Calculated results with some random noise added

{"compound": "m-HfO2", "system": "Lu at a Hf site next to N substituting for O", "method": "approximate HSE06", "remark": "the host may rearrange around Lu_Hf–N_O(+5); Lu_Hf–N_O(+5) may not be converged; N_O(+5) may not be converged", "energy gain upon Lu_Hf(0) + N_O(+5) → Lu_Hf–N_O(+5) [eV]": 1.26}